# Learned estimates of DFT results for possibly hypothetical materials (not calculations)

tetragonal Sr4As2O(001) deposited on tetragonal Zr3GeO8(101)
functional: ML-r2SCAN+rVV10
remark: this method failed a lab check
work of separation: 1.7 J/m²

PdBaSe (P2_13), (210) face
functional: an ML model of the study of adsorption in HSE06 (starting from r2SCAN's structures)
adsorption energy of H by HSE06: 0.0 eV

BaAlO4B (Pnma), Ba(i) migration, ion charge: 2, path: the easiest
functional: ML-r2SCAN on a learned potential's paths
migration barrier: 0.9 eV

MgZn3TeSe3 (Cm)
functional: ML-r2SCAN+rVV10
shear modulus: 24 GPa

InNb (P4/nmm)
functional: ML-r2SCAN
resistivity at 300 K: 28 μΩ cm

β-In0.5Al0.5GaO3/β-Al0.5In0.25Ga1.25O3 heterostructure, (010) orientation, at the in-plane lattice constant of β-Al1.5In0.5O3
functional: an ML model of a dielectric-dependent hybrid + spin-orbit coupling
remark: this method failed a lab check
hole barrier from the first layer into the second: 0.1 eV

IrGe/Ge(100) interface
functional: ML-r2SCAN with HSE06 band edges
remark: this method failed a lab check
electron barrier: 0.7 eV

Br in Al at 450 K
functional: ML-r2SCAN
free energy of segregation to grain boundaries: -1.6 eV

magnesium selenide (Fm-3m), F on the Se site (F(Se))
functional: ML-HSE06
remark: further charges may be stable
transition level above valence band (+1/0): 2.6 eV

Zr6Ti4Al3Sb3 (P-62m), Al migration by the interstitial mechanism, path: the easiest
functional: ML-r2SCAN on a learned potential's paths
migration barrier: 1.0 eV

In5Sc3O12 (Ia-3d)
functional: ML-r2SCAN
hole mass: 4 m_e

single-layer MoSSe (Se side down) on a Fe(100) electrode
functional: ML-r2SCAN+rVV10 with HSE06 band edges
remark: this method failed a lab check
electron barrier: 0.6 eV